Machine-learning estimates, not calculations

## wurtzite AlN, C_Al-Mn_Al pair
estimated HSE06 results
remark: shallow levels aren't counted
ε(+2/+1) − E_V: 0.97 eV

## diamond cubic Si (space group Fd-3m), Se on the Si sublattice next to Ga substituting for Si
ML-estimated HSE06 results
remark: shallow levels aren't counted
ε(+1/0) above the valence band maximum: 0.97 eV

## Hf0.5Zr0.5O2 in hafnia's polar orthorhombic form, with Hf and Zr in alternate (001) planes, nearest-neighbor pair of yttrium in place of one hafnium atom and phosphorus at a hafnium site
ML-estimated HSE06 results
remark: shallow levels aren't counted
0/-2 thermodynamic level (from VBM): 4.43 eV

## Cu2O (space group Pn-3m), 1NN complex of Ga on the Cu sublattice with an extra Li atom between lattice sites
ML-predicted HSE06 results
remark: shallow levels aren't counted
+1/0 charge-state transition energy above the VBM: 1.8 eV

## α-Al2O3, complex of N at a site normally held by O and substitutional W on the Al site at nearest-neighbour separation
ML-estimated HSE06 results
remark: shallow levels aren't counted
transition level above valence band (0/-1): 6.08 eV

## tetragonal SrTiO3, 1NN complex of substitutional Li on the Sr site with an empty Ti lattice site
ML-predicted HSE06 results
remark: shallow levels aren't counted
(-1/-5) level measured from the valence band maximum: 1.32 eV

## 3C-SiC, one Au atom in place of a host Si atom directly beside one N atom in an interstitial position
ML-HSE06 results
remark: shallow levels aren't counted
-1/-2 charge-state transition energy above the VBM: 2 eV

## monoclinic HfO2 (space group P21/c), N_O-V_O complex
estimated HSE06 results
remark: shallow levels aren't counted
ε(+6/+4) above the valence band maximum: 0.9 eV

## cubic ZnSe, first-neighbour pair formed by substitutional Si on the Zn site and one Fe atom in an interstitial position
ML-estimated HSE06 results
remark: shallow levels aren't counted
ε(+2/0) − E_V: 1.84 eV

## monoclinic ZrO2 (space group P21/c), Cl on O's site next to interstitial Cr
ML-predicted HSE06 results
remark: shallow levels aren't counted
+4/+3 level relative to the VBM: 1.72 eV

## h-BN (space group P63/mmc), La on B's site next to interstitial H
estimated HSE06 results
remark: shallow levels aren't counted
location of ε(+1/-1) above the valence band edge: 3.56 eV

## 2H-MoS2 (space group P63/mmc), single Ga atom replacing Mo paired with an interstitial K atom at nearest-neighbour distance
ML-HSE06 results
remark: shallow levels aren't counted
transition level above valence band (0/-1): 0.2 eV

## rutile SnO2 (space group P42/mnm), Ga_Sn substitution paired with Sc in place of one Sn atom
surrogate HSE06 results
remark: shallow levels aren't counted
ε(-1/-2) − E_V: 1.56 eV

## InP (indium phosphide), defect pair of a Ca-on-In substitution and a vanadium interstitial defect
ML-estimated HSE06 results
remark: shallow levels aren't counted
E(0/1+) - E_VBM: 1.03 eV

## rutile GeO2, complex of zinc replacing a germanium atom and zirconium on the germanium site
ML-predicted HSE06 results
remark: shallow levels aren't counted
transition level above valence band (-1/-2): 1.28 eV